# Properties predicted by machine learning (not first-principles results)

Crystal, Functional, Interface dipole [eV]
Pnma PbCl2(001) on F-43m ScNiSb(110), ML-r2SCAN+rVV10, -0.35